{"formula": "orthorhombic KHfCuSb₄Te₆Se₃", "sg": "P2₁2₁2₁, no. 19", "case": "temperature: 300", "xc": "ML-r²SCAN", "isotopically pure average lattice thermal conductivity at room temperature (r2SCAN, BTE) [W/(m·K)]": 0.42}
{"formula": "rhombohedral Ba₃CeCrS₆", "sg": "R-3c, no. 167", "case": "temperature: 300", "xc": "ML-r2SCAN+rVV10", "isotopically pure average lattice thermal conductivity at room temperature (r2SCAN, BTE) [W/(m·K)]": 2.66}
{"formula": "In2Ga2Sn2Te7Se6", "sg": "P-1", "case": "at 300 K", "xc": "ML-r2SCAN+rVV10", "monoisotopic lattice thermal conductivity [W/(m·K)]": 0.72}
{"formula": "hexagonal Li₂Ba₂SbAs", "sg": "P-6m2, no. 187", "case": "at 300 K", "xc": "ML-r2SCAN+rVV10", "monoisotopic lattice thermal conductivity [W/(m·K)]": 2.66}
{"formula": "monoclinic LiPH₂S₂", "sg": "C2/m, no. 12", "case": "at 300 K", "xc": "ML-r2SCAN+rVV10", "monoisotopic lattice thermal conductivity [W/(m·K)]": 2.21}
{"formula": "monoclinic Ba₃Mo₂O₈", "sg": "C2/c, no. 15", "case": "at 300 K", "xc": "ML-r²SCAN", "monoisotopic lattice thermal conductivity [W/(m·K)]": 1.14}
{"formula": "In4SnSe7", "sg": "Pmn21", "xc": "ML-r2SCAN+rVV10", "isotopically pure average lattice thermal conductivity at room temperature (r2SCAN, BTE) [W/(m·K)]": 0.70}
{"formula": "tetragonal Ag₇Zn₁₆InB₈O₃₂", "sg": "I-42m, no. 121", "case": "temperature: 300", "xc": "ML-r²SCAN", "isotopically pure average lattice thermal conductivity at room temperature (r2SCAN, BTE) [W/(m·K)]": 2.22}